# Neural-network predictions (not simulated directly)

formula; symmetry; theory; remark; top optical phonon [cm⁻¹]
Zn2CrSe3; No. 59; ML-DFT (r2SCAN); without LO-TO splitting; 267